Crystal	Functional	Remark	Unrelaxed work of adhesion [J/m2]
Cd3Ti/ZrO2 interface	ML-r²SCAN	a learned potential made the glass	1.64